Formula  Symmetry  System  Method  Remark  Result
orthorhombic PbCl2(001)/trigonal CaMg2As2(0001) interface  -  -  ML-r2SCAN+rVV10  this method failed a lab check  W_sep 0.63 J m-2
orthorhombic LaNaSiO4  Pnma, #62  -  ML-r²SCAN  -  shear modulus G 39.9 GPa
rhombohedral Cd2Be3Mg3Se8  R3, #146  -  ML-HSE  -  high-frequency relative permittivity 5.16
ZnO(0001)–TiNi2Ga interface  -  -  ML-r²SCAN  -  γ_int -1.30 J m-2
triclinic Re3TlSe4Cl2  P-1, #2  -  ML-r2SCAN+rVV10  -  hole effective mass 2.37 m0
orthorhombic La2Ca5N8 (130)  Cmcm, #63  -  ML-r²SCAN  -  work function 2.31 eV
Sb(0001) deposited on MnP-type PdSi(111)  -  -  ML-r2SCAN+rVV10  this method failed a lab check  W_sep 1.00 J m-2
monoclinic TaNa6SbS8  Pm, #6  -  ML-G0W0 with spin-orbit coupling  -  predicted band gap 3.79 eV
Mg2SeS  R-3m  -  ML-HSEsol  -  predicted band gap 2.97 eV
tetragonal Ba2SnO4(001) on a rhombohedral Ga2O3(01-12) substrate  -  -  ML-r2SCAN+rVV10 with HSE06 band edges  -  VBO (Ba2SnO4 − Ga2O3) 0.12 eV
amorphous Te-As-Se-Ge (22 at.% As, 15 at.% Se and 13 at.% Ge, balance Te)  -  -  ML-r2SCAN+D3  a learned potential made the glass  ΔEf 0.06 eV per atom
amorphous Se-Te-As (35 at.% Te and 26 at.% As, balance Se)  -  -  ML-r2SCAN with HSE06's shift  a learned potential made the glass; this method failed a lab check  predicted optical band gap Eg from the Tauc plot 0.95 eV
ScHfAu3  Cmcm  -  ML-r²SCAN  -  shear modulus G 45.2 GPa
tetragonal Hf2La2O5Se2  I4/mmm, #139  -  ML-r²SCAN  -  E_f -3.36 eV per atom
orthorhombic Ti8NiSr18O36  Fmmm, #69  -  ML-r²SCAN  -  high-frequency relative permittivity 4.85
orthorhombic SnAu2Sb3  Imm2, #44  -  ML-r2SCAN+rVV10  -  bulk modulus K 71 GPa
amorphous Si16Sb4S72Se8  -  -  an ML model of a learned potential  -  mass density (ρ) 2.17 g/cc
In3Hf/a-SiO2 interface  -  -  ML-r²SCAN  a learned potential made the glass; this method failed a lab check  EWF 4.15 eV
monoclinic HgMg2Se3  Cc, #9  substitutional Li on the Mg site (Li_Mg)  ML-r2SCAN+rVV10 with HSE06 band edges  further charges may be stable  ε(+/0) − Ev 0.35 eV
Ca2AlF7  Pnma  -  ML-r2SCAN+rVV10  -  static εr 6.26
CaLaGa3S7  P21  Si on Ga's site  ML-HSE  further charges may be stable  ε(+/0) − Ev 2.92 eV
amorphous SiO2/HfO2 stack with an oxide layer whose cations are 50% scandium and 50% niobium  -  -  ML-r²SCAN  a learned potential made the glass; this method failed a lab check; the HfO2 is largely crystalline  threshold voltage shift ΔVth -0.106 V
junction between AlAs and InxAl1−xSb (x = 0.0625) (substrate: InAs(001))  -  -  ML-HSE06+SOC  this method failed a lab check  CBO (In0.0625Al0.9375Sb − AlAs) 0.62 eV
junction between β-Al0.25In0.25Ga1.5O3 and β-(AlxGa1−x)2O3 (x = 0.25) (substrate: β-AlGaO3(010))  -  -  an ML model of a dielectric-dependent hybrid+SOC  this method failed a lab check  VBO (β-Al0.25In0.25Ga1.5O3 − β-Al0.5Ga1.5O3) 0.00 eV
monoclinic NbTmSr2O6 (010)  P2_1/c, #14  from the bulk band edges  ML-HSE  4f levels left out  ionization potential 7.33 eV
monoclinic Al4C2SeS  Pc, #7  substitutional N on the C site (N_C)  ML-r2SCAN with HSE06 band edges  further charges may be stable  ε(0/-) − Ev 2.97 eV
In0.5625Ga0.4375As/Cd0.6875Mg0.3125S0.75Te0.25 on AlAs0.6875Sb0.3125(110)  -  -  ML-HSE06+SOC  this method failed a lab check  VBO (In0.5625Ga0.4375As − Cd0.6875Mg0.3125S0.75Te0.25) 0.88 eV
tetragonal La2O2Te(103) on a cubic K2PdCl6(110) substrate  -  -  ML-r2SCAN+rVV10 with HSE06 band edges  -  VBO (La2O2Te − K2PdCl6) 1.96 eV
BaSr3Mg3Cd3P8  P-1  -  ML-r2SCAN, quasi-harmonic to first order  -  mean linear thermal expansion coefficient at 300 K from r2SCAN 13.4 10⁻⁶/K
O-terminated diamond(001)–HfGe2 interface  -  -  ML-r²SCAN  -  γ_int -4.47 J m-2
tetragonal In2ZnSiN4  P-42m, #111  -  ML-HSE  -  predicted band gap 1.80 eV
Zn2OS  I-42d  O migration by the interstitial mechanism, path: the easiest  ML-r2SCAN on a learned potential's paths  -  diffusion energy barrier 0.90 eV